Estimates, from a fitted model

# ML-estimated formation enthalpy [eV atom⁻¹]; ML-estimated room-temperature thermal conductivity [W/(m K)]; ML-estimated bulk modulus B [GPa]; ML-estimated coefficient of linear thermal expansion [10⁻⁶/K]
aluminum monoiodide | -0.49 1.79 17.5 26
AlGd | -0.48 10.5 60 14
InTbBr₆ | -1.61 0.64 15.3 27
Fe₂Cr₃O₁₂ | -1.64 3.92 45.0 11
CdDy₂ | -0.29 10.5 53 13
La2MgO4 | -3.52 3.31 128 12
MnCs | 0.11 1.99 10.0 34
Lu₆S₁₆Se₂Sr₉ | -2.37 1.68 59 11